Estimates, from a fitted model

# ML-estimated forbidden gap [eV]; ML-estimated modulus of compression [GPa]; ML-estimated enthalpy of formation [eV per atom]
Mg3Hg6Sb2Te9S3 = 0.93, 31, -0.41
CsBi0.92Sb0.08S2 = 1.44, 20, -0.80
Ba2MnAg1.86Se1.92S0.08O2 = 1.23, 60, -1.72
TeI2 (tellurium diiodide) = 1.48, 13, -0.09
Nb2Zn4S6O21 = 3.67, 39, -1.74
Hf0.4Sn0.6S2 = 1.86, 34, -1.03
BaAl2S4 (barium thioaluminate) = 5.01, 38, -1.81
Lu0.05Yb0.95VO4 = 3.79, 140, -3.15
NiO2Tm = 1.54, 140, -2.63
B3 Cs1 Mg2 O7 = 6.96, 58, -2.82
EuNd1.7Sm0.3S4 = 1.62, 73, -2.40
Li3.8Fe1.2TeO6 = 2.46, 90, -1.92
GdIn2.97Al0.03S6 = 1.20, 69, -1.14
Cd1 Cs1 Nd3 O6 = 4.08, 100, -2.99
P2 Se1 Te2 = 1.17, 33, -0.01
S3 Te1 = 1.99, 14, 0.00
IrSb1.88Sn0.12 = 0.53, 140, -0.39
Ag1 O1 Pr1 Se1 = 2.16, 76, -2.09
Sn0.4Mn0.6O2 = 1.77, 200, -1.86
Rb0.4Cs0.6B3P2S10 = 3.42, 17, -0.62
Dy0.7Lu0.3VO4 = 3.63, 140, -3.16
Sm3Si0.5Ge0.5S6Cl = 2.68, 62, -1.92
Ag2 Si1 Te3 [Cc] = 0.82, 38, -0.14
K2 O14 P4 Sr3 [P2_12_12_1] = 6.95, 50, -2.97